According to ML-r²SCAN+rVV10, amorphous Cu76Mg24 oxynitride with 21% N (remark: a learned potential made the glass) has a mass density (ρ) of 4.8 g/cc.
According to ML-r²SCAN+rVV10, a-LaHfON (29 at.% La, 9.7 at.% Hf, 58.3 at.% O and 3.1 at.% N) (remark: a learned potential made the glass) has a mass density (ρ) of 7.0 g/cc.